These calculated values have been blurred a little, so none is exact.

If approximate DFT-HSE06 is used for the In–Zn complex (In_{Sn}–Zn_{Sn}) in rutile SnO2 (P4_2/mnm), the resulting association energy (positive means attraction) for (In_{Sn}–Zn_{Sn})³⁻ formed from In_{Sn}⁻ + Zn_{Sn}²⁻ is -1.02 eV.
Approximate DFT-r2SCAN predicts the ΔEm for 3D migration for B diffusing interstitially in Si (+1 charge state) to be 0.53 eV.
As for Zn on Ga's site next to Zn on Ga's site in zinc-blende GaSb (F-43m), the association energy (positive means attraction) for neutral pair from neutral constituents with approximate DFT-HSE06 comes out at about -0.25 eV.
Modelling Bi incorporated on the As sublattice at the AlAs-on-GaAs(001) interface (1.56 x 10^14 cm^-2) with approximate DFT-r2SCAN, one finds that the bulk-to-interface segregation energy ΔE_seg (AlAs bulk reference) is about -0.4 eV.
